Estimates from a network trained on simulations (not first-principles results):

Compound	Space group	Case	Theory	Formation enthalpy [eV]
Y5CoGa2	Pbam	neutral Ga vacancy (V_{Ga}), Ga-rich regime	ML-r²SCAN	2.14
Eu2CuGaO6	P-4m2	neutral O vacancy (V_{O}), O-rich regime	ML-r²SCAN	1.03
Al16As9PSe9S4	Pmm2	neutral Se vacancy (V_{Se}), Se-rich regime	ML-r²SCAN	2.93
ZrSi2N4	R-3m	neutral N vacancy, N-rich	ML-r²SCAN	3.74
MnWO4	P2/c	neutral Mn vacancy (V_{Mn}), Mn-rich regime	ML-r²SCAN	4.78
AgBS2	I-42d	neutral Ag vacancy (V_{Ag}), Ag-rich regime	ML-r2SCAN+rVV10	0.61
ThMo6Se8	R-3	neutral Se vacancy (V_{Se}), Se-rich regime	ML-r²SCAN	3.27
kesterite-type Cu2HgSnSe4	-	neutral Se vacancy (V_{Se}), Se-rich regime	ML-r²SCAN	1.53